Predictions of a model fitted to DFT for known or invented materials (not simulated directly).

With ML-r²SCAN+rVV10 with HSE06 band edges, we obtain for germanium on the thallium site in KTlGe<sub>2</sub>Te<sub>3</sub> (P2<sub>1</sub>3) (remark: further charges may be stable) a (0/1+) CTL above the VBM of 0.85 eV. With ML-r²SCAN with HSE06 band edges, we obtain for a native oxygen interstitial in Cd<sub>3</sub>CuO<sub>4</sub> (Pmn2<sub>1</sub>) (remark: further charges may be stable) a (0/1+) CTL above the VBM of 0.76 eV.